Estimates for ideal, clean interfaces

Hf-terminated SrHfO3(101)–Al(001) interface
functional: ML-predicted r²SCAN+rVV10
remark: this method failed a lab check: a work of adhesion's change between two substrates
interfacial work of separation: 1.48 J/m2

V(100) [Im-3m]/ZrC(100) [Fm-3m] stack
functional: ML-predicted r²SCAN+rVV10
interfacial work of separation: 3.45 J/m2

Ir3Si4(100) [Pnma]/Bi2OS2(001) [P4/nmm] stack
functional: ML-predicted r²SCAN+rVV10
remark: this method failed a lab check: work of separation
interfacial work of separation: 1.07 J/m2

Tm(0001) [P63/mmc]/LuVO4(100) [I41/amd] stack
functional: ML-predicted r²SCAN+rVV10
remark: this method failed a lab check: work of separation
interfacial work of separation: 2.59 J/m2

BaGeO3(001) [P212121]/Bi2Te3(0001) [R-3m] stack
functional: ML-predicted r²SCAN+rVV10
interfacial work of separation: 0.26 J/m2

Fm-3m HfO2(110) on Pnma Sr3GeO(100)
functional: ML-predicted r²SCAN+rVV10
interfacial work of separation: 1.22 J/m2

Pb(100) [Fm-3m]/PtTe2(0001) [P-3m1] stack
functional: ML-predicted r²SCAN+rVV10
interfacial work of separation: 0.64 J/m2

TaB(101)–Sn(100) interface
functional: ML-predicted r²SCAN+rVV10
remark: this method has passed no lab check, and failed one on pairs that react
interfacial work of separation: 2.19 J/m2

Cmcm ScSi(010) on C2/c CaGa4O7(110)
functional: ML-predicted r²SCAN+rVV10
remark: this method failed a lab check: work of separation
interfacial work of separation: 2.27 J/m2

SrMg(100) [Pm-3m]/RuAl(110) [Pm-3m] stack
functional: ML-predicted r²SCAN+rVV10
interfacial work of separation: 2.59 J/m2

Fm-3m Cu(100) on P-3m1 TiTe2(0001)
functional: ML-predicted r²SCAN+rVV10
interfacial work of separation: 1.28 J/m2

I4/mmm SrGa4(101) on Pm-3m Sc3InN(100)
functional: ML-predicted r²SCAN+rVV10
interfacial work of separation: 2.2 J/m2

Ti3SiC2(0001) [P63/mmc]/Co2FeAl(110) [Fm-3m] stack
functional: ML-predicted r²SCAN+rVV10
interfacial work of separation: 4.7 J/m2

TiAl3(101) [I4/mmm]/TbHg(100) [Pm-3m] stack
functional: ML-predicted r²SCAN+rVV10
interfacial work of separation: 2.95 J/m2

I4/mmm TiGa3(112) on Pcca BiGaO3(010)
functional: ML-predicted r²SCAN+rVV10
remark: this method failed a lab check: work of separation
interfacial work of separation: 0.57 J/m2

Fd-3m LaRh2(100) on I4/mmm In(101)
functional: ML-predicted r²SCAN+rVV10
interfacial work of separation: 2.7 J/m2